Estimates for ideal, clean interfaces

[ML-r2SCAN+rVV10] WC-type ZrTe (10-10) deposited on orthorhombic HfGeTe4 (010) (remark: this method failed a lab check: work of separation): work of separation (WoS) = 0.27 J m⁻²
[ML-r2SCAN+rVV10] cubic YB6 (111) deposited on trigonal Ti3O (0001): work of separation (WoS) = 4.04 J m⁻²
[ML-r2SCAN+rVV10] cubic LiZn (110) deposited on tetragonal Ti5Te4 (100): work of separation (WoS) = 0.81 J m⁻²
[ML-r2SCAN+rVV10] cubic PdCu3 (100) deposited on rhombohedral LaAlO3 (11-20) (remark: this method failed a lab check: work of separation): work of separation (WoS) = 1.35 J m⁻²